Estimates, from a fitted model

Students should remember that Mg2N3 has an ML-estimated θ_D of 695 K. Nb5Ce6K3O23 is characterized by an ML-estimated total thermal conductivity of 2.25 W m⁻¹ K⁻¹. Quick answer: cobaltic oxide has a room-temperature ML-estimated electronic permittivity of 7.1. Q: What is the ML-estimated elastic constant C12 of Ti1.75Ni0.25?
A: 94 GPa.